At the ML-r2SCAN level, CoGa2Mg16Pt6Sb2 [C2] shows a heat of formation of -0.56 eV per atom.

According to ML-r2SCAN, IrSc2V17 [P4/nmm] has a heat of formation of -0.08 eV per atom.

At the ML-r2SCAN level, Sc4AlN5 [I4/m] shows a heat of formation of -1.97 eV per atom.

According to ML-r2SCAN, AsCaCr8N2Ni [P4/nmm] has a heat of formation of -0.36 eV per atom.